Output of a DFT surrogate for known or invented materials (not calculations)

LiSiB6 (Cmce); ML-r2SCAN; bulk modulus 166 GPa
RhZn6GaSb8 (P1); ML-r2SCAN+rVV10; bulk modulus 63 GPa